According to ML-DFT (r2SCAN), the Zn2Zr2As3N(31-1) surface (space group C2) has an E_surf of 0.76 J m⁻².